Learned estimates of DFT results for possibly hypothetical materials

ML-r²SCAN predicts that the cubic La6Sn13Pt17(100) surface (space group F-43m, no. 216) has a work function Φ of 3.93 eV. ML-r2SCAN+rVV10 predicts that melt-quenched amorphous Si0.5B0.22Y0.15Al0.13O1.273N0.318 (remark: a learned potential made the glass) has a mass density of 2.94 g/cm3. ML-r2SCAN+D3 gives amorphous As22Si20Te53S5 (remark: a learned potential made the glass) a ΔEf of 0.03 eV/atom. ML-RPBE predicts that the tetragonal VZn4CuSiGeRh8(102) surface (space group P4/mmm, no. 123) has a CO adsorption energy (RPBE) of -1.64 eV.